Surrogate-model predictions for real and hypothetical materials.

Q: What does ML-r2SCAN give for amorphous Zr-Ga-Sn-O (cation ratio Zr:Ga:Sn = 51:25:24) (remark: a learned potential made the glass)?
A: The static dielectric constant is 18.

Task: estimate the ML-r2SCAN result for amorphous Si-Al-Zr-O (cation ratio Si:Al:Zr = 53:31:16) (remark: a learned potential made the glass).
Answer: static dielectric constant 6.6

Q: What does ML-r2SCAN give for amorphous Ti₂₃.₈Zr₁₄.₆O₃₀.₈N₃₀.₈ (remark: a learned potential made the glass)?
A: The static dielectric constant is 34.

Q: What does ML-r2SCAN give for amorphous Hf-Zr-Ba-O (cation ratio Hf:Zr:Ba = 56:23:21) (remark: a learned potential made the glass)?
A: The static dielectric constant is 18.

Q: What does ML-r2SCAN give for amorphous Si-La-Mg-O (cation ratio Si:La:Mg = 40:32:28) (remark: a learned potential made the glass)?
A: The static dielectric constant is 13.

Task: estimate the ML-r2SCAN result for amorphous B77Cu23 oxynitride with 87% N (remark: a learned potential made the glass).
Answer: static dielectric constant 8

Task: estimate the ML-r2SCAN result for amorphous Sn-Te-Ga-W-O (cation ratio Sn:Te:Ga:W = 35:30:18:17) (remark: a learned potential made the glass).
Answer: static dielectric constant 14

Q: What does ML-r2SCAN give for amorphous Ba-Hf-Zr-O (cation ratio Ba:Hf:Zr = 41:34:25) (remark: a learned potential made the glass)?
A: The static dielectric constant is 17.

Task: estimate the ML-r2SCAN result for amorphous Na-Ba-Nb-La-O (cation ratio Na:Ba:Nb:La = 38:23:22:17) (remark: a learned potential made the glass).
Answer: static dielectric constant 15

Q: What does ML-r2SCAN give for amorphous Hf/Si-doped Ta₂O₅ (14 cation % Hf and 7 cation % Si) (remark: a learned potential made the glass)?
A: The static dielectric constant is 17.

Q: What does ML-r2SCAN give for amorphous Y oxynitride with 13% N (remark: a learned potential made the glass)?
A: The static dielectric constant is 19.

Q: What does ML-r2SCAN give for amorphous Si₀.₅₃₇N₀.₄₆₂:H (20 at.% H, 1.956 g/cm3) (remark: a learned potential made the glass)?
A: The static dielectric constant is 6.7.

Q: What does ML-r2SCAN give for amorphous germanium-arsenic-selenium (6 at.% Ge, 25 at.% As and 69 at.% Se) (remark: a learned potential made the glass)?
A: The static dielectric constant is 10.

Task: estimate the ML-r2SCAN result for amorphous Si₂₃.₁Al₁₀.₆Ba₂.₉O₅₉.₅N₃.₈ (remark: a learned potential made the glass).
Answer: static dielectric constant 6.0

Q: What does ML-r2SCAN give for amorphous Al55Na35Ti10 oxide (remark: a learned potential made the glass)?
A: The static dielectric constant is 8.

Q: What does ML-r2SCAN give for amorphous Fe81Zr15Mg4 oxynitride with 36% N (remark: a learned potential made the glass)?
A: The static dielectric constant is 19.

Q: What does ML-r2SCAN give for amorphous Ta₁₆.₈La₆.₄Zr₅.₇B₄.₇O₅₉.₁N₇.₃ (remark: a learned potential made the glass)?
A: The static dielectric constant is 20.

Q: What does ML-r2SCAN give for amorphous Y/La-doped ZrO₂ (16 cation % Y and 5 cation % La) (remark: a learned potential made the glass)?
A: The static dielectric constant is 23.

Q: What does ML-r2SCAN give for amorphous Hf44Pb29Si21Ta6 oxide (remark: a learned potential made the glass)?
A: The static dielectric constant is 16.

Q: What does ML-r2SCAN give for amorphous Si-Ca-Zr-Ge-O (cation ratio Si:Ca:Zr:Ge = 72:13:9:6) (remark: a learned potential made the glass)?
A: The static dielectric constant is 6.0.

Task: estimate the ML-r2SCAN result for amorphous Nb-Ta-Si-Sc-O (cation ratio Nb:Ta:Si:Sc = 50:35:10:5) (remark: a learned potential made the glass).
Answer: static dielectric constant 18

Task: estimate the ML-r2SCAN result for amorphous Si-Zr-Ta-O (cation ratio Si:Zr:Ta = 59:27:14) (remark: a learned potential made the glass).
Answer: static dielectric constant 8

Q: What does ML-r2SCAN give for amorphous Zr₂₀La₁₈Ga₂.₉O₃₄.₉N₂₄.₃ (remark: a learned potential made the glass)?
A: The static dielectric constant is 27.

Q: What does ML-r2SCAN give for amorphous K43Zr26As19Nb12 oxide (remark: a learned potential made the glass)?
A: The static dielectric constant is 11.